About these data: all values are estimated by a machine-learned model of the named method and are neither calculated nor measured. Some random noise has been added.

ML-predicted HSE06 interstitial binding energy (relative to the existing neutral cluster and a distant neutral interstitial, positive if bound) for the Cr interstitial bound to the dopant-decorated vacancy PV in germanium: 3.4 eV.
Result for a single S interstitial with vanadium on the Si sublattice as its nearest neighbour in silicon, ML-predicted HSE06 level, pair binding energy (energy of the isolated neutral defects minus that of the neutral pair): 2.51 eV.
This section concerns a pair of adjacent defects in SiGe, ordered as zinc blende (the real alloy is random) comprising a single Be atom replacing Si and interstitial Li (remark: all defects neutral), whose defect-pair binding energy in ML-predicted HSE06 is 1.7 eV.
Checked the ML-predicted HSE06 pair binding energy (neutral charge states, negative if unbound) for a pair of adjacent defects in silicon comprising S substituting for Si and substitutional Re and got 1.90 eV.
Checked the ML-predicted HSE06 vacancy-dopant cluster binding energy (amount by which the neutral cluster lies below all its isolated neutral parts) for a vacant site bordered by three Zn and one Se in substitutional positions in silicon and got 7.76 eV.
The short answer is that the ML-predicted HSE06 defect-defect binding energy for an extra Ti atom between lattice sites with substitutional Mo as its nearest neighbour in Si (remark: all defects neutral) is 2.1 eV.
For reference, the ML-predicted HSE06 binding energy (drop in energy from two distant neutral defects to one neutral pair) for the Zr_Si substitutional defect with Mg occupying one Ge site as its nearest neighbour in SiGe (F-43m) is 1.8 eV.
Result for the Zn interstitial held at the dopant-decorated vacancy N4V in Ge (Fd-3m), ML-predicted HSE06 level, interstitial detachment energy (cost of moving the added interstitial far from the cluster, all species neutral): 1.9 eV.
Using ML-predicted HSE06, we find that the neutral complex binding energy for Al occupying one Ge site directly beside one Fe atom in place of a host Ge atom in Ge (Fd-3m) is 0.2 eV.
ML-predicted HSE06 puts the pair binding energy (neutral charge states, negative if unbound) for one Mn atom in an interstitial position and one Na atom in an interstitial position in adjacent positions in the silicon lattice at about 1.2 eV.
In this work, the complex binding energy (sum of the two neutral formation energies minus that of the neutral pair) for the 1NN complex of one Cl atom in an interstitial position with an interstitial B atom in germanium at the ML-predicted HSE06 level is about 0.9 eV.
In this work, the total neutral-cluster binding energy for the vacancy-dopant cluster Se2V in Ge (Fd-3m) at the ML-predicted HSE06 level is about 4.4 eV.
Note on one Sb atom in place of a host Ge atom as a nearest neighbour of one Mn atom in place of a host Si atom in SiGe, ordered as zinc blende (the real alloy is random): neutral-pair binding energy (positive when the pair is more stable than its separate neutral parts) with ML-predicted HSE06 is 2.22 eV.
[ML-predicted HSE06] The neutral-interstitial binding energy for the complex formed when Zn at an interstitial site joins a vacancy whose nearest neighbours include three Al in germanium is about 3.1 eV.
